Machine-learning estimates (not simulated directly):

We ran ML-r2SCAN on trigonal ordered Cd0.5Zn0.5O (P3m1, #156) and found that its position of the strongest infrared absorption band is 342 1/cm.

When tetragonal Al2In2GeMoO11 (I-4m2, #119) is calculated with ML-r2SCAN, the position of the strongest infrared absorption band is 616 1/cm.

We ran ML-r2SCAN and HSE06 on monoclinic K2NaTlSn2O6 (Cm, #8) and found that its position of the strongest infrared absorption band is 396 1/cm.

We ran ML-r2SCAN+U and HSE06 on Gd3Sc3V4O18 (C2/c) and found that its position of the strongest infrared absorption band is 627 1/cm.

When PbZr3S4F6 (Fm-3m) is calculated with ML-r2SCAN, the position of the strongest infrared absorption band is 264 1/cm.

When tetragonal europium orthovanadate (I41/amd, #141) is calculated with ML-r2SCAN and HSE06, the position of the strongest infrared absorption band is 803 1/cm.

When BeSi2O5 (P31) is calculated with ML-r2SCAN, the position of the strongest infrared absorption band is 1011 1/cm.

When CrSO4·5H2O (P-1) is calculated with ML-r2SCAN+U and HSE06, the position of the strongest infrared absorption band is 3554 1/cm.